Estimates from a network trained on simulations (not calculations)

ML-r2SCAN+rVV10 predicts that the NbN(100)–single-layer MoTe$_{2}$ interface has an unrelaxed work of adhesion of 1.15 J/m². ML-r2SCAN+rVV10 predicts that orthorhombic AlSnSiAs (Pmn2$_{1}$) has a heat of formation of -0.19 eV atom⁻¹. ML-r2SCAN+U predicts that triclinic YBi$_{11}$W$_{4}$Te$_{4}$O$_{42}$ (P1) has a bulk modulus K of 86 GPa. ML-r2SCAN gives a single uranium impurity atom in hexagonal aluminium (Al) (P6$_{3}$/mmc) a heat of solution ΔH$_{sol}$ from the pure element of 0.34 eV.